# Neural-network predictions for materials that may not exist

ML-r2SCAN run on orthorhombic AuTl4GdK (Pmma, no. 51) finished: predicted band gap = 0.00 eV
ML-r2SCAN run on monoclinic Fe2Mn6SrBaF22 (C2, no. 5) finished: predicted band gap = 0.53 eV
ML-r2SCAN run on tetragonal PdAg5Mn2La2 (I4_1md, no. 109) finished: predicted band gap = 0.00 eV
ML-r2SCAN run on Sc4Pd2PtZn (P1) finished: predicted band gap = 0.00 eV
ML-r2SCAN run on cubic InRbFr2F6 (Fm-3m, no. 225) finished: predicted band gap = 6.23 eV
ML-r²SCAN+rVV10 run on orthorhombic (H3O)Cl·5H2O (Pbcm, no. 57) finished: predicted band gap = 5.72 eV
ML-optB86b-vdW run on trigonal Ti2SbTe2Pt2S6 (P3m1, no. 156) finished: predicted band gap = 0.00 eV
ML-r²SCAN+rVV10 run on PbZr3O8 (C2/c) finished: predicted band gap = 2.68 eV
ML-r2SCAN run on orthorhombic MgGaZnTa (Pmmm, no. 47) finished: predicted band gap = 0.00 eV
ML-r2SCAN run on tetragonal V9P7 (P4mm, no. 99) finished: predicted band gap = 0.00 eV
ML-r2SCAN run on cubic Ga4ZnCu11 (Pm-3m, no. 221) finished: predicted band gap = 0.00 eV
ML-revTPSS run on Ti5MoC2N4 (P-3m1) finished: predicted band gap = 0.00 eV